Estimates for ideal, clean interfaces

crystal  method  remark  result
Ni3Ge(110) on Pt2B(10-10)  ML-estimated r2SCAN+rVV10  -  ideal work of separation (W_sep) 4.08 J/m²
KMgF3(100) on Ca4As2O(001)  ML-estimated r2SCAN+rVV10  -  ideal work of separation (W_sep) 0.7 J/m²
SrTiO3(110) on SnTe(110)  ML-estimated r2SCAN+rVV10  -  ideal work of separation (W_sep) 0.44 J/m²
Ho(10-10) on Ti2AlC(0001)  ML-estimated r2SCAN+rVV10  -  ideal work of separation (W_sep) 3.07 J/m²
CuAlTe2(110) on Cs2ZrCl6(110)  ML-estimated r2SCAN+rVV10  -  ideal work of separation (W_sep) 0.19 J/m²
interface between TiAl(101) and VN(001) (rock salt structure)  ML-estimated r2SCAN+rVV10  this method has passed no lab check, and failed one on pairs that react  separation work 2.48 J/m²
interface between Cd(0001) and AlF3(11−20) (rhombohedral trifluoride structure)  ML-estimated r2SCAN+rVV10  this method failed a lab check: a work of adhesion's change between two substrates  separation work 0.25 J/m²
Pnma Cr3C2(001) on Fd-3m Co3O4(100)  ML-estimated r2SCAN+rVV10  this method failed a lab check: work of separation  ideal work of separation (W_sep) 4.54 J/m²
Fm-3m Fe3Al(100) on Pmna PdP2O6(010)  ML-estimated r2SCAN+rVV10  this method failed a lab check: work of separation  ideal work of separation (W_sep) 1.29 J/m²
YGa2(10-11) on Cr3C2(001)  ML-estimated r2SCAN+rVV10  -  ideal work of separation (W_sep) 3.43 J/m²
ilmenite-type CaSnO3(01-12) on TaBO4(110)  ML-estimated r2SCAN+rVV10  -  ideal work of separation (W_sep) 1.14 J/m²
Pnma Ru2Si(010) on Pm-3m AuZn(100)  ML-estimated r2SCAN+rVV10  -  ideal work of separation (W_sep) 3.21 J/m²